At the ML-r2SCAN level, Y₃Nb₃Zn₂CuIr₃ [Pmm2] shows a permittivity at 633 nm (ε2) of 21.8. According to ML-r2SCAN, Cu₂AuAl₂ [C2/m] has a permittivity at 633 nm (ε2) of 22.8. According to ML-r2SCAN, Zr₆Sn₂C [P2₁/c] has a permittivity at 633 nm (ε2) of 17.5. At the ML-r2SCAN level, Ce4Pd3La [Pmm2] shows a permittivity at 633 nm (ε2) of 17.6.